ML-HSE06 predicts that orthorhombic Na3AgBr2F7 (Pmn21) has a predicted least direct gap of 1.56 eV.
ML-r2SCAN shifted to the HSE06 gap + spin-orbit coupling gives tetragonal Ca3USc2P6 (P4mm) an onset of direct absorption at 1 per μm of 1.24 eV.
ML-r²SCAN gives orthorhombic Ra6Zn2MnHfMo2O18 (Immm) a largest atomic moment of 2.61 μB.
ML-r²SCAN predicts that monoclinic V2Pd8In (C2/m) has a reflectance (650 nm) of 63.7 %.
ML-r²SCAN gives rhombohedral Cu2Cr3In4 (R3m) a reflectance (550 nm) of 57.2 %.
ML-r²SCAN gives orthorhombic Zr3Mo4Ga4 (Immm) a daylight through a 10 nm film of 17.0 %.
ML-r2SCAN+rVV10 gives tetragonal Cs2Na2TiS4 (P42/mcm) a hole mass (along c) of 2.12 m_e.
ML-r²SCAN predicts that In2TaNbO6 (P1) (at 300 K) has a four phonon percent of heat carrying phonons scattering of 20.2.